Machine-learning estimates, not calculations

bulk hexagonal BN, substitutional Ge on the B site with B on the N sublattice as its nearest neighbour / surrogate HSE06 / binding energy of the neutral pair 2.73 eV
silicon, interstitial Cr atom in the first coordination shell of an interstitial Mn atom / estimated HSE06 / binding energy (positive if they attract) (between neutral defects) 0.93 eV
crystalline InGaZnO4, with Ga and Zn ordered in rows, complex of La replacing a Ga atom and a Sn atom occupying a Zn site / ML-HSE06 / equilibrium binding energy at mid-gap 0.1 eV
Ge (Fd-3m), interstitial Ti [+3], diamond-cubic / estimated r2SCAN / hopping barrier for long-range diffusion 1.1 eV
monoclinic ZrO2 (P21/c), Nb on Zr's site next to interstitial Cl / ML-estimated HSE06 / binding energy associated with Nb_Zr(+1) + Cl_i(-1) → Nb_Zr–Cl_i(0) 0.51 eV
2H-MoS2, Ba on Mo's site next to Si on S's site / ML-predicted HSE06 / binding energy evaluated at the conduction band's bottom -0.35 eV
monoclinic HfO2, 1NN complex of the Sr-on-Hf substitution with the Mn interstitial / estimated HSE06 (remark: shallow levels aren't counted) / -1/-2 ionization level above the VBM 3.97 eV
cubic diamond (C), complex of the C vacancy and the Pd_C substitutional defect at nearest-neighbour separation / surrogate HSE06 / stabilization energy of the pair in Pd_C(-1) + v_C(-1) → Pd_C–v_C(-2) 8.06 eV